Compound  Functional  Remark  E_F − E_v at the interface [eV]
hexagonal Ti5Si3(10-10)/hexagonal PbI2(0001) [4H polytype] contact  ML-r2SCAN+rVV10 with HSE06 band edges  this method failed a lab check  1.88
cubic NbIr3(100)/cubic RbCl(110) contact, fit 3  ML-r2SCAN+rVV10 with HSE06 band edges  this method failed a lab check  4.69
cubic Ta(110)/hexagonal WS2(0001) contact  ML-r2SCAN+rVV10 with HSE06 band edges  this method failed a lab check  0.78
cubic TbZn(110)/cubic Na2O(111) contact  ML-r2SCAN+rVV10 with HSE06 band edges  this method failed a lab check; 4f levels left out  2.78
cubic CoSi2(110)/cubic BeSe(110) contact  ML-r2SCAN+rVV10 with HSE06 band edges  this method failed a lab check  1.80
orthorhombic SrSn(111)/tetragonal ZnSnSb2(110) contact  ML-r2SCAN+rVV10 with HSE06 band edges  this method failed a lab check  0.03
hexagonal WN(0001)/orthorhombic BaCl2(100) contact  ML-r2SCAN+rVV10 with HSE06 band edges  this method failed a lab check  4.15
hexagonal LaCu2(10-10)/tetragonal Bi2O2Se(103) contact  ML-r2SCAN+rVV10 with HSE06 band edges  this method failed a lab check  1.46
P63/mmc Ti3SiC2(0001) on P42/nmc HfO2(001)  ML-r2SCAN+rVV10 with HSE06 band edges  this method failed a lab check  5.15
cubic ThP(100)/orthorhombic PbO(100) contact  ML-r2SCAN+rVV10 with HSE06 band edges  this method failed a lab check  2.79
hexagonal Tc(10-10)/tetragonal LaSF(001) contact  ML-r2SCAN+rVV10 with HSE06 band edges  this method failed a lab check  2.46
orthorhombic CuSe2(010)/trigonal AlAsO4(10-12) contact, fit 2  ML-r2SCAN+rVV10 with HSE06 band edges  this method failed a lab check  4.11
Cmcm TiSi2(001) on P4mm PbTiO3(100)  ML-r2SCAN+rVV10 with HSE06 band edges  this method failed a lab check  2.43
cubic Au(111)/orthorhombic Bi2Al4O9(001) contact  ML-r2SCAN+rVV10 with HSE06 band edges  this method failed a lab check  1.76
cubic Au(111)/cubic MgAl2O4(100) contact, fit 2  ML-r2SCAN+rVV10 with HSE06 band edges  this method failed a lab check  3.95
cubic NiSi2(110)/trigonal MgCl2(0001) contact  ML-r2SCAN+rVV10 with HSE06 band edges  this method failed a lab check  4.28
rhombohedral Pt3Te4(0001)/tetragonal MgAs4(101) contact  ML-r2SCAN+rVV10 with HSE06 band edges  this method failed a lab check  0.55
cubic ZrW2(110)/tetragonal AgGaTe2(101) contact  ML-r2SCAN+rVV10 with HSE06 band edges  this method failed a lab check  0.58
hexagonal Ti2AlN(0001)/monoclinic Y2SiO5(11-1) contact  ML-r2SCAN+rVV10 with HSE06 band edges  this method failed a lab check  5.17
cubic Cu(111)/monoclinic SrGa4O7(100) contact  ML-r2SCAN+rVV10 with HSE06 band edges  this method failed a lab check  2.69
Pm-3n W(110) on Pnma BiF3(101)  ML-r2SCAN+rVV10 with HSE06 band edges  this method failed a lab check  4.25
cubic NdCd(100)/cubic AgCl(100) contact  ML-r2SCAN+rVV10 with HSE06 band edges  this method failed a lab check; 4f levels left out  2.18
orthorhombic TiB(101)/rhombohedral AlF3(10-11) contact  ML-r2SCAN+rVV10 with HSE06 band edges  this method failed a lab check  7.80
R-3m Sb(0001) on I-42d AgGaTe2(110)  ML-r2SCAN+rVV10 with HSE06 band edges  this method failed a lab check  0.54